| Crystal | Space group | Functional | Remark | Highest Γ-point phonon frequency [1/cm] |
|---|---|---|---|---|
| TbTiTaO6 | P42nm | ML-r2SCAN | without LO-TO splitting | 833 |
| Lu₂Y₂Sr₃O₉ | P1, no. 1 | ML-r2SCAN | without LO-TO splitting | 626 |
| PaInSr₂S₆ | R3̄c, no. 167 | ML-r2SCAN | without LO-TO splitting | 363 |
| FeAl₄Sc₃O₁₂ | R3, no. 146 | ML-r2SCAN | without LO-TO splitting | 728 |
| InNaTe₂ | I4̄2d, no. 122 | ML-r2SCAN | without LO-TO splitting | 192 |
| Cu₂Ba₂PoS₅ | C2/m, no. 12 | ML-r2SCAN | without LO-TO splitting | 316 |
| ScGa3N4 | Cmc21 | ML-r²SCANh | without LO-TO splitting | 722 |
| iron(III) phosphite | P6₃/m, no. 176 | ML-r²SCAN+U | without LO-TO splitting | 2590 |
| BaTh(PO4)2 | C2/c | ML-r2SCAN | without LO-TO splitting | 1121 |
| SnY2PdO5 | P4/mbm | ML-r2SCAN | without LO-TO splitting | 695 |
| ZnNp₃Lu₂N₃O₃ | P2/m, no. 10 | ML-r2SCAN | without LO-TO splitting | 600 |
| ScMn₃O₆ | Ia3̄, no. 206 | ML-r2SCAN | without LO-TO splitting | 663 |
| Hf₁₄SiIr₂Pb₇O₂₀ | P4̄m2, no. 115 | ML-r2SCAN | without LO-TO splitting | 719 |
| olivine-type CoCaGeO₄ | - | ML-r²SCAN+U | without LO-TO splitting | 800 |
| Sr2SiO3Br2 | C2/c | ML-r2SCAN | without LO-TO splitting | 1045 |
| AgGa₂BaSbO₇ | Cmmm, no. 65 | ML-r2SCAN | without LO-TO splitting | 797 |